Surrogate-model predictions

formula & method & remark & work of separation [J/m²] \\
\hline
nickel monosilicide (001) (Pnma) grown on lanthanum yttrium oxide (001) (Pnma) & surrogate r2SCAN+rVV10 & this method failed a lab check: work of separation & 2.1 \\